At the ML-r2SCAN+rVV10 with HSE06 band edges level, Cl(Se) in monoclinic YBiSe₃ in P2₁/m, No. 11 (remark: further charges may be stable) shows a (0/+1) level relative to the valence band maximum of 1.8 eV. At the ML-HSE level, Be(Cu) in monoclinic Be₂Cu₄SiSnS₈ in Cm, No. 8 (remark: further charges may be stable) shows a (0/+1) level relative to the valence band maximum of 1.5 eV. At the ML-r2SCAN with HSE06 band edges level, Va(F) in monoclinic LiW₃O₉F in Cc, No. 9 (remark: further charges may be stable) shows a (0/+1) level relative to the valence band maximum of 3.6 eV. According to ML-DD-RSH-CAM, interstitial Pt in Na2PtO2 in Immm (remark: further charges may be stable) has a (0/+1) level relative to the valence band maximum of 2.1 eV. According to ML-DD-RSH-CAM, Hᵢ in triclinic HfSn₃O₈ in P1̄, No. 2 (remark: further charges may be stable) has a (0/+1) level relative to the valence band maximum of 4.8 eV. According to ML-HSE, Ce(Yb) in green phase BaYb₂CuO₅ (remark: further charges may be stable) has a (0/+1) level relative to the valence band maximum of 2.2 eV. At the ML-HSE level, La on Ca's site in CaAgScSe3 in P21/m (remark: further charges may be stable) shows a (0/+1) level relative to the valence band maximum of 1.3 eV. According to ML-r2SCAN with HSE06 band edges, Mn(Ba) in cubic BaF₂ in Fm3̄m, No. 225 (remark: further charges may be stable) has a (0/+1) level relative to the valence band maximum of 3.8 eV. At the ML-r2SCAN with HSE06 band edges level, Oᵢ in orthorhombic Y₂Te₃O₁₂ in Pba2, No. 32 (remark: further charges may be stable) shows a (0/+1) level relative to the valence band maximum of 1.8 eV. According to ML-HSE, interstitial Te in Cd4Se3Te in Pmn21 (remark: further charges may be stable) has a (0/+1) level relative to the valence band maximum of 0.4 eV. According to ML-r2SCAN with HSE06 band edges, vanadium substituting for scandium in monoclinic YScO₂Se in P2₁/m, No. 11 (remark: further charges may be stable) has a (0/+1) level relative to the valence band maximum of 1.0 eV. At the ML-HSE level, Va(P) in rhombohedral CaLaPTe in R3m, No. 160 (remark: further charges may be stable) shows a (0/+1) level relative to the valence band maximum of 1.3 eV. At the ML-HSE level, Ti(Al) in tetragonal AgCd₂AlO₄ in I4̄2m, No. 121 (remark: further charges may be stable) shows a (0/+1) level relative to the valence band maximum of 1.4 eV. At the ML-HSE level, Pb(Tl) in orthorhombic TlGe₂PTe₄ in Cmmm, No. 65 (remark: further charges may be stable) shows a (0/+1) level relative to the valence band maximum of 0.4 eV. At the ML-r2SCAN+rVV10 with HSE06 band edges level, Te(Sb) in monoclinic KSb in P2₁/c, No. 14 (remark: further charges may be stable) shows a (0/+1) level relative to the valence band maximum of 0.6 eV. At the ML-HSE level, F(O) in scheelite-type CaSeO₄ (remark: further charges may be stable) shows a (0/+1) level relative to the valence band maximum of 2.7 eV. At the ML-HSE level, Seᵢ in cubic MgZn₇Se₈ in F4̄3m, No. 216 (remark: further charges may be stable) shows a (0/+1) level relative to the valence band maximum of 0.4 eV. According to ML-r2SCAN+rVV10 with HSE06 band edges, C(As) in rhombohedral BeIn₄As₄S in R3m, No. 160 (remark: further charges may be stable) has a (0/+1) level relative to the valence band maximum of 0.0 eV. According to ML-HSE, Se(P) in tetragonal AgGa₂PSe₂ in I4̄m2, No. 119 (remark: further charges may be stable) has a (0/+1) level relative to the valence band maximum of 1.3 eV. At the ML-r2SCAN with HSE06 band edges level, Ba(Na) in orthorhombic BaNa₂Se₂ in Pnma, No. 62 (remark: further charges may be stable) shows a (0/+1) level relative to the valence band maximum of 3.0 eV. According to ML-r²SCAN, F on O's site in HfSiO4 in I41/amd (remark: further charges may be stable) has a (0/+1) level relative to the valence band maximum of 5.6 eV. At the ML-HSE level, P(O) in triclinic NaMnW₂O₈ in P1̄, No. 2 (remark: further charges may be stable) shows a (0/+1) level relative to the valence band maximum of 1.7 eV. According to ML-r2SCAN+rVV10 with HSE06 band edges, Hᵢ in trigonal HfSe₂ in P3̄m1, No. 164 (remark: further charges may be stable) has a (0/+1) level relative to the valence band maximum of 1.0 eV. According to ML-HSE, Cl(S) in orthorhombic RbCu₂VS₄ in Ama2, No. 40 (remark: further charges may be stable) has a (0/+1) level relative to the valence band maximum of 0.6 eV. According to ML-r2SCAN with HSE06 band edges, N vacancy in AsN9 in P21/c (remark: further charges may be stable) has a (0/+1) level relative to the valence band maximum of 2.1 eV. At the ML-r2SCAN with HSE06 band edges level, Al(Ti) in monoclinic ZrTiO₄ in P2/c, No. 13 (remark: further charges may be stable) shows a (0/+1) level relative to the valence band maximum of 0.8 eV. At the ML-r2SCAN with HSE06 band edges level, Mg on Cu's site in Cu2WO4 in P-1 (remark: further charges may be stable) shows a (0/+1) level relative to the valence band maximum of 1.6 eV. According to ML-HSE, S(O) in triclinic C₁₄H₁₇N₃O₃ in P1̄, No. 2 (remark: further charges may be stable) has a (0/+1) level relative to the valence band maximum of 0.3 eV. According to ML-HSE, Va(F) in monoclinic KHfSe₂F in P2₁/m, No. 11 (remark: further charges may be stable) has a (0/+1) level relative to the valence band maximum of 2.2 eV. According to ML-r2SCAN with HSE06 band edges, Se on As's site in BaZn2(AsO4)2 in P21/c (remark: further charges may be stable) has a (0/+1) level relative to the valence band maximum of 3.6 eV. According to ML-DD-RSH-CAM, Va(O) in monoclinic YGa₂BO₆ in C2/c, No. 15 (remark: further charges may be stable) has a (0/+1) level relative to the valence band maximum of 4.4 eV. According to ML-HSE, Sn(As) in orthorhombic As₂Se₅ in Pmmn, No. 59 (remark: further charges may be stable) has a (0/+1) level relative to the valence band maximum of 0.4 eV.